Within ML-r²SCAN with HSE06's shift, a-Al0.64La0.2Hf0.16Ox (remark: a learned potential made the glass; this method failed a lab check) is found to have a refractive index at a wavelength of 633 nm of 1.833.